Surrogate-model predictions

Task: estimate the ML-predicted r²SCAN+rVV10 result for an Al(100)/KMgF3(110) junction (remark: this method failed a lab check: work of separation).
Answer: ideal work of separation 0.5 J/m2

Task: estimate the ML-predicted r²SCAN+rVV10 result for a FeCo(110)/KInTe2(100) junction (remark: this method failed a lab check: work of separation).
Answer: ideal work of separation 1.41 J/m2

Task: estimate the ML-predicted r²SCAN+rVV10 result for a ZnSiAs2(110)/InGaSb2(100) [zincblende (110)] junction.
Answer: ideal work of separation 0.74 J/m2

Task: estimate the ML-predicted r²SCAN+rVV10 result for a Ru7B3(0001)/In2Ge2O7(010) junction (remark: this method failed a lab check: work of separation).
Answer: ideal work of separation 2.52 J/m2

Task: estimate the ML-predicted r²SCAN+rVV10 result for a LaCu2(10-10)/YB2(10-10) junction.
Answer: ideal work of separation 3.94 J/m2

Q: What does ML-predicted r²SCAN+rVV10 give for a Ti2AlC(0001)/YAlO3(110) junction (remark: this method failed a lab check: work of separation)?
A: The ideal work of separation is 2.46 J/m2.

Q: What does ML-predicted r²SCAN+rVV10 give for P-3m1 Nd2O3(0001) on P63/mmc BN(0001)?
A: The ideal work of separation is 0.25 J/m2.

Task: estimate the ML-predicted r²SCAN+rVV10 result for P213 PdGa(111) on P63/mmc Ti(0001).
Answer: ideal work of separation 4 J/m2